Predictions of a model fitted to DFT for real and hypothetical materials.

We ran ML-DFT-r2SCAN on Sr₃PdIn₃Ge₂ (P6̄2m, No. 189) and found that its reflectance at 450 nm is 51.6 %.
When Y3Cu2Ga (P4/mmm) is calculated with ML-DFT-r2SCAN, the reflectance at 450 nm is 44.2 %.
When Ta3TiAl3Ga9P8 (Pmc21) is calculated with ML-DFT-r2SCAN, the reflectance at 450 nm is 54.5 %.
We ran ML-DFT-r2SCAN on Y₆GaSi₂ (Immm, No. 71) and found that its reflectance at 450 nm is 47.6 %.